Lab notebook, p. 12: Mn3Sb4, ML-estimated enthalpy of formation ΔH_f = -0.30 eV/atom

Lab notebook, p. 12: PdCoFe, ML-estimated nanoindentation hardness = 1.59 GPa

Lab notebook, p. 12: TiHfLiC, ML-estimated Young's modulus = 150 gigapascals

Lab notebook, p. 12: Au4N, ML-estimated bandgap = 1.1 electronvolts

Lab notebook, p. 12: H24Nb2CuO18, ML-estimated enthalpy of formation ΔH_f = -1.17 eV/atom

Lab notebook, p. 12: SnGa2CaSr10Se16, ML-estimated point of fusion = 1575 kelvins

Lab notebook, p. 12: Li0.9K0.1PrPdO3, ML-estimated bandgap = 2.0 electronvolts

Lab notebook, p. 12: YFeSe3, ML-estimated bandgap = 1.8 electronvolts